These calculated values have been blurred a little, so none is exact

compound & space group & case & theory & remark & result \\
\hline
ordered Hf$_{0.5}$Zr$_{0.5}$O$_{2}$ & No. 7 & complex of tungsten on the hafnium site and fluorine on the oxygen site (WHf–FO), compositionally ordered alloy & approximate HSE06 & some electrons of F_O–W_Hf(-2) may be the host's own; some electrons of F_O–W_Hf(-5) may be the host's own; F_O–W_Hf(-5) may not be converged & charge-state transition level (5−/2−) referenced to the VBM 5.38 eV \\
wurtzite AlN & P63mc & Ca on Al's site next to S on N's site & approximate HSE06 & at or just beyond a band edge in HSE06 & charge-state transition level (−/0) referenced to the VBM 5.3 eV \\
diamond cubic Si & Fd-3m & Al on Si's site next to interstitial O & approximate HSE06 & - & charge-state transition level (−/+) referenced to the VBM 0.06 eV \\
θ-Al$_{2}$O$_{3}$ & - & complex of magnesium on the aluminum site and hafnium on the aluminum site (MgAl–HfAl) & approximate HSE06 & - & charge-state transition level (−/0) referenced to the VBM 6.11 eV \\
monoclinic HfO$_{2}$ & - & complex of sulfur on the oxygen site and carbon on the oxygen site (SO–CO) & approximate HSE06 & the host may rearrange around C_O–S_O(+8); C_O–S_O(+8) may not be converged; C_O–S_O(+6) may not be converged; a level of C_O–S_O may be missing & charge-state transition level (6+/8+) referenced to the VBM 0.51 eV \\
monoclinic O$_{2}$Zr & No. 14 & complex of silicon on the zirconium site and chlorine on the oxygen site (SiZr–ClO) & approximate HSE06 & Cl_O–Si_Zr(+5) can rearrange into a lower defect; Cl_O–Si_Zr(+5) may not be converged; the host may rearrange around Cl_O–Si_Zr(+3); the host may rearrange around Cl_O–Si_Zr(+5) & charge-state transition level (3+/5+) referenced to the VBM 0.5 eV \\
4H-SiC & P63mc & vacancy of Si next to interstitial H & approximate HSE06 & v_Si–H_i can rearrange into a lower defect & charge-state transition level (−/0) referenced to the VBM 1.38 eV \\